# Surrogate-model predictions for known or invented materials (not calculations)

amorphous SiO2 covered by crystalline WZrC2
functional: ML-r2SCAN meta-GGA
remark: a learned potential made the glass; this method failed a lab check
effective work function: 3.90 eV